ML estimates for known or invented materials (not first-principles results):

Formula, Symmetry, System, Functional, Remark, Result
strontium barium lead sulfide Sr3Ba3Pb8S14, Pm, -, ML-DFT-HSE06, -, predicted band gap 1.91 eV
"P63/mmc CaIn2P2(0001) on R-3 MgPdF6(21-3-2), fit 2", -, -, ML-r2SCAN+rVV10, this method failed a lab check, work of separation W_sep 3.24 J m-2
rhodium diarsenide (RhAs2), P21/c, "neutral As vacancy, As-rich conditions", ML-DFT-r2SCAN, -, formation energy 3.19 eV
crystalline CuRh on amorphous HfO2, -, -, ML-DFT-r2SCAN, a learned potential made the glass; this method failed a lab check, effective work function 4.80 eV
calcium iridium rhodium germanide Ca2IrRhGe4, Amm2, -, ML-DFT-r2SCAN, -, bare plasma frequency ωpl 4.63 eV
"KTa0.5Nb0.5O3/CaHfO3 heterojunction, pseudomorphic on NaTaO3(001)", -, -, an ML model of a dielectric-dependent hybrid with spin–orbit coupling, this method failed a lab check, Ev(KTa0.5Nb0.5O3) - Ev(CaHfO3) 0.12 eV
Ag2 B1 Se4 Sr1, I222, "single Ag ↔ Se site swap, charge: 0", ML-r2SCAN+rVV10, -, antisite pair formation energy (nearby sites) 1.66 eV
lanthanum protactinium oxide LaPaO4, R-3m, (10-14) surface, ML-DFT-r2SCAN, -, *H2O adsorption energy ΔE from r2SCAN -0.74 eV
calcium zinc oxide CaZn7O8, Cm, Mn incorporated on the Zn sublattice, ML-DFT-HSE06, further charges may be stable, E(+/0) - E_VBM 1.25 eV
Hf2Pd/AlSb (001) interface, -, -, ML-DFT-r2SCAN, -, interfacial energy 0.53 J m-2
amorphous As18Ge16S47Se6Si13, -, -, ML-DFT-HSE06, a learned potential made the glass, predicted band gap Eg excluding band-tail states 2.58 eV
amorphous Ba15S69Se16, -, -, ML-r2SCAN with HSE06's shift, a learned potential made the glass; this method failed a lab check, predicted E_Tauc 2.17 eV
F2 K2 Ni2 S1 Te1, P4mm, -, ML-DFT-r2SCAN, -, total (electronic + ionic) dielectric constant 11.0
ZrO2 (111) (Fm-3m)/TiSi (110) (Pnma), -, -, ML-r2SCAN+rVV10, this method failed a lab check, work of separation W_sep 1.51 J m-2
Ag1 Ge1 In1 Te4, I-4, Sn incorporated on the In sublattice, ML-DFT-HSE06, further charges may be stable, E(+/0) - E_VBM 0.92 eV
Rb2AgNbS4, Fddd, N on S's site, ML-DD-RSH-CAM, further charges may be stable, E(0/-) - E_VBM 1.70 eV